Machine-learning estimates, not calculations

[ML-HSE] cubic Y2O3 (Ia-3), N on O's site next to Te on O's site: binding energy (positive if they attract) (N_O(+2) + Te_O(+1) → N_O–Te_O(+3)) = 1.79 eV
[estimated HSE] indium gallium zinc oxide (P2/m), Zn-site vacancy paired with a Sn substitutional on Zn, alloy in an ordered configuration: binding energy (positive if they attract) (Sn_Zn(+2) + v_Zn(-2) → Sn_Zn–v_Zn(0)) = 1.76 eV
[estimated HSE] carbon (Fd-3m), O in an interstitial position paired with Be in an interstitial position: binding energy (positive if they attract) (Be_i(+1) + O_i(-2) → Be_i–O_i(-1)) = 4.11 eV
[estimated HSE] alpha-quartz SiO2 (P3221), Be on Si's site next to N on O's site: binding energy (positive if they attract) (Fermi level at the conduction band's bottom) = -2.28 eV
[surrogate HSE] α-Al2O3 (R-3c), B on Al's site next to Ba on Al's site: binding energy (positive if they attract) (B_Al(+1) + Ba_Al(+1) → B_Al–Ba_Al(+2)) = 1.24 eV
[ML-predicted HSE] rhombohedral lanthanum aluminium oxide, C substitutional on La paired with a B substitutional on La: binding energy (positive if they attract) (B_La(+2) + C_La(+3) → B_La–C_La(+5)) = 0.92 eV
[ML-HSE] zinc-blende ZnS, Cl in an interstitial position paired with a P substitutional on S: binding energy (positive if they attract) (P_S(-1) + Cl_i(-1) → P_S–Cl_i(-2)) = -0.22 eV
[ML-HSE] baddeleyite (zirconium(IV) oxide), Ba substitutional on Zr paired with an Ag substitutional on Zr: binding energy (positive if they attract) (Ag_Zr(-1) + Ba_Zr(-2) → Ag_Zr–Ba_Zr(-3)) = 0.94 eV
[surrogate HSE] zinc-blende gallium monoarsenide (F-43m), Sc substitutional on Ga paired with an O substitutional on As: binding energy (positive if they attract) (between neutral defects) = 0.84 eV
[ML-predicted HSE] sphalerite-type cadmium(II) telluride, Sc substitutional on Cd paired with an Al substitutional on Cd: binding energy (positive if they attract) (between neutral defects) = -0.23 eV
[ML-predicted HSE] wurtzite GaN (P63mc), Be on Ga's site next to interstitial H: binding energy (positive if they attract) (Be_Ga(-1) + H_i(+1) → Be_Ga–H_i(0)) = 1.64 eV
[surrogate HSE] zinc telluride (F-43m), P substitutional on Te paired with an As substitutional on Te: binding energy (positive if they attract) (As_Te(+1) + P_Te(-1) → As_Te–P_Te(0)) = 0.58 eV
[ML-predicted HSE] tungstenite (tungsten(IV) sulfide) (P6_3/mmc), La substitutional on W paired with a Be substitutional on W: binding energy (positive if they attract) (Fermi level at the valence band's top) = 2.04 eV
[surrogate HSE] monoclinic hafnium(IV) oxide (P2_1/c), Cu in an interstitial position paired with Cu in an interstitial position: binding energy (positive if they attract) (Cu_i(+2) + Cu_i(+2) → Cu_i–Cu_i(+4)) = -0.65 eV
[ML-predicted HSE] germanium-I, N in an interstitial position paired with a substitutional Sb dopant: binding energy (positive if they attract) (between neutral defects) = 0.77 eV
[surrogate HSE] rutile germanium(IV) oxide, Cr in an interstitial position paired with a S substitutional on O: binding energy (positive if they attract) (Fermi level at the conduction band's bottom) = 0.39 eV